BaMg(SeO₃)₂ (C2/c, no. 15) by ML-r²SCAN and HSE06 => ω_LO,max 885 1/cm
NaBaNb₂O₅N (Cm, no. 8) by ML-r2SCAN meta-GGA => wavenumber of the most intense infrared band 365 1/cm
Ag3Ir3Pt6Au19 (P-42m) by ML-r2SCAN meta-GGA => imaginary part of the interband dielectric function at 0.75 eV 59
Sr₆CuSb₂O₁₂ (C2/m, no. 12) by ML-r²SCAN+U => ZPE 54.4 meV/atom
intermetallic SrCuAu₄Sn₂ (R3̄m, no. 166) by ML-r2SCAN meta-GGA => LSPR quality factor −ε′/ε″ (λ = 633 nm) 0.45
Na₂NiBr₄ (sodium nickel bromide) (Pbam, no. 55) by ML-r²SCAN shifted to the HSE06 gap => real part of the complex refractive index at 589 nm 1.89
Tl4AsP3 (Amm2) by ML-r²SCAN+rVV10 and r²SCAN => largest shear piezoelectric modulus d 6.0 pC/N
SrTi5SiO13 (P-3m1), Cs on Sr's site, in the growth that favours it most by ML-r²SCAN with HSE06 band edges (remark: further charges may be stable) => formation energy at the VBM for charge state +2 0.30 eV
amorphous (HfO₂)₀.₄₃(ZrO₂)₀.₃₂(MgO)₀.₂₅ by ML-r²SCAN with HSE06's shift (remark: a learned potential made the glass; this method failed a lab check) => RI at 633 nm 2.052
intermetallic CaLaAuSc (F4̄3m, no. 216) by ML-r2SCAN meta-GGA => imaginary part of the interband dielectric function at 0.75 eV 43.8
C₁₄H₁₂N₂O₆Zn (C2/c, no. 15) by ML-r²SCAN+rVV10 => F_vib(100 K) 196.4 meV/atom
RaZrSi3O9 (P-6c2) by ML-r2SCAN meta-GGA => maximum longitudinal piezoelectric stress coefficient 0.12 C/m2